Estimates for ideal, clean interfaces

{"formula": "I4/mcm CoSn2(110) on Pm-3m NdHg(111)", "xc": "ML-predicted r²SCAN+rVV10", "work per unit area to separate the interface into two free surfaces [J/m2]": 2.61}
{"formula": "P63/mmc Ti2GaN(0001) on Pna21 BeSiN2(010)", "xc": "ML-predicted r²SCAN+rVV10", "remark": "this method failed a lab check: work of separation", "work per unit area to separate the interface into two free surfaces [J/m2]": 3.46}
{"formula": "L12 CuAu3(111)/cubic SrHg(100) interface", "xc": "ML-predicted r²SCAN+rVV10", "work per unit area to separate the interface into two free surfaces [J/m2]": 2.29}
{"formula": "P6222 NbSi2(10-10) on Fm-3m Tl2PtCl6(110)", "xc": "ML-predicted r²SCAN+rVV10", "remark": "this method failed a lab check: work of separation", "work per unit area to separate the interface into two free surfaces [J/m2]": 1.82}
{"formula": "Cmcm Hf3AlN(021) on P42/mnm MoO2(100)", "xc": "ML-predicted r²SCAN+rVV10", "work per unit area to separate the interface into two free surfaces [J/m2]": 3.18}
{"formula": "hexagonal Ti(0001)/proustite Ag3AsS3(11-20) interface", "xc": "ML-predicted r²SCAN+rVV10", "remark": "this method failed a lab check: work of separation", "work per unit area to separate the interface into two free surfaces [J/m2]": 3.12}
{"formula": "tetragonal TiAl3(112)/orthorhombic ScGe(111) interface", "xc": "ML-predicted r²SCAN+rVV10", "work per unit area to separate the interface into two free surfaces [J/m2]": 2.26}
{"formula": "orthorhombic Cu3Ge(100)/hexagonal MoTe2(0001) interface", "xc": "ML-predicted r²SCAN+rVV10", "remark": "this method failed a lab check: work of separation", "work per unit area to separate the interface into two free surfaces [J/m2]": 0.71}
{"formula": "Fm-3m ZrO2(111) on Fm-3m Rb2PtCl6(111)", "xc": "ML-predicted r²SCAN+rVV10", "work per unit area to separate the interface into two free surfaces [J/m2]": 0.34}
{"formula": "rock-salt HoAs(100)/β-Ta2N(11-2-1) interface", "xc": "ML-predicted r²SCAN+rVV10", "work per unit area to separate the interface into two free surfaces [J/m2]": 2.22}
{"formula": "cubic YH2(111)/tetragonal Ba2ZrO4(110) interface", "xc": "ML-predicted r²SCAN+rVV10", "remark": "this method failed a lab check: work of separation", "work per unit area to separate the interface into two free surfaces [J/m2]": 0.88}
{"formula": "tetragonal BaNb4O6(100)/hexagonal MoN(10-10) interface", "xc": "ML-predicted r²SCAN+rVV10", "work per unit area to separate the interface into two free surfaces [J/m2]": 3.55}
{"formula": "hexagonal Ti2GaC(10-10)/TiO2(110) [P42/mnm] interface", "xc": "ML-predicted r²SCAN+rVV10", "remark": "this method failed a lab check: work of separation", "work per unit area to separate the interface into two free surfaces [J/m2]": 1.9}
{"formula": "Im-3m Mo(100) on Fm-3m Li3Sb(110)", "xc": "ML-predicted r²SCAN+rVV10", "remark": "this method failed a lab check: work of separation", "work per unit area to separate the interface into two free surfaces [J/m2]": 1.77}
{"formula": "cubic SrPd2(100)/tetragonal FePt(100) interface", "xc": "ML-predicted r²SCAN+rVV10", "work per unit area to separate the interface into two free surfaces [J/m2]": 2.85}
{"formula": "cubic PbS(100)/trigonal Pr2O2S(0001) interface", "xc": "ML-predicted r²SCAN+rVV10", "work per unit area to separate the interface into two free surfaces [J/m2]": 0.52}
{"formula": "WC-type MoP(10-11)/CrB-type NiB(110) interface", "xc": "ML-predicted r²SCAN+rVV10", "work per unit area to separate the interface into two free surfaces [J/m2]": 3.57}
{"formula": "α-Pt2Si(112)/tetragonal AgAuF4(110) interface", "xc": "ML-predicted r²SCAN+rVV10", "remark": "this method failed a lab check: work of separation", "work per unit area to separate the interface into two free surfaces [J/m2]": 1.14}
{"formula": "cubic HfN(100)/cubic RuSi(110) interface", "xc": "ML-predicted r²SCAN+rVV10", "remark": "this method failed a lab check: work of separation", "work per unit area to separate the interface into two free surfaces [J/m2]": 2.81}
{"formula": "Fm-3m Ir(110) on P-3m1 Ta2C(10-10)", "xc": "ML-predicted r²SCAN+rVV10", "work per unit area to separate the interface into two free surfaces [J/m2]": 7.05}
{"formula": "Fm-3m Ba2MgWO6(100) on R-3m NaLuS2(10-14)", "xc": "ML-predicted r²SCAN+rVV10", "work per unit area to separate the interface into two free surfaces [J/m2]": 1.48}
{"formula": "cubic BaZrO3(100)/tetragonal InGaP2(100) [zincblende (110)] interface", "xc": "ML-predicted r²SCAN+rVV10", "work per unit area to separate the interface into two free surfaces [J/m2]": 0.77}
{"formula": "Fe(110) deposited on Si-ended CoSi(111)", "xc": "ML-predicted r²SCAN+rVV10", "remark": "this method has passed no lab check, and failed one on pairs that react", "reversible work per unit area to separate the interface into two free surfaces [J/m2]": 3.66}
{"formula": "cubic Nb3Pt(100)/hexagonal AlN(10-10) interface", "xc": "ML-predicted r²SCAN+rVV10", "remark": "this method failed a lab check: work of separation", "work per unit area to separate the interface into two free surfaces [J/m2]": 3.62}
{"formula": "tetragonal Hf2Ge(101)/hexagonal Tb(0001) interface", "xc": "ML-predicted r²SCAN+rVV10", "work per unit area to separate the interface into two free surfaces [J/m2]": 3.01}
{"formula": "cubic NiMnSb(111)/perovskite Ti3AlC(100) interface", "xc": "ML-predicted r²SCAN+rVV10", "work per unit area to separate the interface into two free surfaces [J/m2]": 3.18}
{"formula": "hexagonal CaAgP(10-10)/trigonal Se(10-10) interface", "xc": "ML-predicted r²SCAN+rVV10", "work per unit area to separate the interface into two free surfaces [J/m2]": 1.01}
{"formula": "tetragonal TaO2(110)/monoclinic Pt3Si(11-1) interface", "xc": "ML-predicted r²SCAN+rVV10", "work per unit area to separate the interface into two free surfaces [J/m2]": 1.66}
{"formula": "tetragonal Ir3Si(110)/orthorhombic K2Se3(010) interface", "xc": "ML-predicted r²SCAN+rVV10", "remark": "this method failed a lab check: work of separation", "work per unit area to separate the interface into two free surfaces [J/m2]": 2.63}
{"formula": "hexagonal Ru7B3(0001)/tetragonal FeNi(100) interface", "xc": "ML-predicted r²SCAN+rVV10", "work per unit area to separate the interface into two free surfaces [J/m2]": 5.02}
{"formula": "Fd-3m Si(111) on R-3 ScCl3(0001)", "xc": "ML-predicted r²SCAN+rVV10", "work per unit area to separate the interface into two free surfaces [J/m2]": 0.25}
{"formula": "tetragonal GeO2(100)/PbFCl-type NdOCl(001) interface", "xc": "ML-predicted r²SCAN+rVV10", "work per unit area to separate the interface into two free surfaces [J/m2]": 0.36}